Surrogate-model predictions

Formula  Space group  System  Method  Result
wurtzite BeO  -  +1 state of interstitial Au atoms  ML-predicted HSE06  migration barrier 0.92 eV
ZnO  -  P_O–V_O complex in the +1 charge state, wurtzite  estimated HSE06  migration barrier 1.84 eV
SiC  F-43m  vanadium migration by the interstitial mechanism, 3C, charge +2  estimated r²SCAN  migration barrier 3.08 eV
tetragonal ZrO2  -  interstitial C in charge state +4  estimated r2SCAN  long-range migration barrier 1.55 eV
Al2O3  R-3c  nitrogen migration by the interstitial mechanism, corundum, charge -1  estimated r2SCAN  migration enthalpy 1.8 eV
monoclinic HfO2  -  interstitial P atoms in charge state +3  ML-estimated HSE06  rate-limiting migration barrier 2.61 eV
ZnSe  F-43m  Hf hopping via vacancies, zinc-blende, on Zn's site, paired with a vacancy of Zn, charge 0  ML-predicted HSE06  migration barrier 1.64 eV
wurtzite AlN  -  Mn_int, q = +1  ML-predicted r2SCAN  migration barrier 2.18 eV